# A fitted model's guesses for real and hypothetical materials (not calculations)

| Compound | Space group | Theory | Result |
|---|---|---|---|
| Be2Mn2Al3Rh5Se16 | P2, monoclinic | ML-r2SCAN | G 38.8 GPa |
| Y3In2N5(001) | Pnma, orthorhombic | ML-r2SCAN | E_surf 1.23 J/m2 |